Approximate values from a learned model for known or invented materials

β-AlGaO3/β-Al1.5Ga0.5O3 on β-Ga2O3(001) by an ML model of a dielectric-dependent hybrid + spin-orbit coupling (remark: this method failed a lab check) -> VBO (β-AlGaO3 − β-Al1.5Ga0.5O3) 0.17 eV